crystal	symmetry	method	ħω_p [eV]
Bi$_{4}$SnGeTe$_{2}$	P2/m, No. 10	ML-r2SCAN+rVV10	5.27
Ca5Pt2Bi	I4/mcm	ML-r²SCAN	2.13
MoB$_{2}$	R$\bar{3}$m, No. 166	ML-r²SCAN	6.36
YTaC$_{2}$	Pnma, No. 62	ML-r²SCAN	2.64
Fe$_{3}$CoIr$_{2}$	P$\bar{3}$m1, No. 164	ML-r²SCAN	4.90
Sr$_{2}$Pt$_{3}$CuMg$_{4}$	P$\bar{4}$m2, No. 115	ML-r²SCAN	4.36
NbMn	Pm-3m	ML-r²SCAN	5.02
V$_{4}$GaN$_{2}$P	P$\bar{6}$m2, No. 187	ML-r²SCAN	3.00
IrAg$_{6}$	P4/mmm, No. 123	ML-r²SCAN	5.70
BaY$_{5}$Te$_{6}$	Immm, No. 71	ML-r2SCAN+rVV10	4.12
AlRuO$_{3}$	P2$_{1}$/c, No. 14	ML-r²SCAN	0.71
Ca$_{25}$Al$_{20}$Cu$_{3}$Au$_{2}$	P$\bar{4}$m2, No. 115	ML-r²SCAN	2.14
Gd$_{2}$HfSc$_{6}$In$_{5}$Au	P1, No. 1	ML-r²SCAN	1.74
Ce$_{6}$MgCu$_{5}$Ge$_{5}$	P4$_{2}$mc, No. 105	ML-r²SCAN	1.28
La$_{2}$NiIr$_{3}$Al$_{4}$	P$\bar{4}$m2, No. 115	ML-r²SCAN	3.83
Zn$_{2}$InGaN$_{4}$	R$\bar{3}$m, No. 166	ML-r²SCAN	3.23